ML-DFT-r2SCAN predicts that Fe9TaZr5 [Cmcm] has a compression modulus of 139 GPa.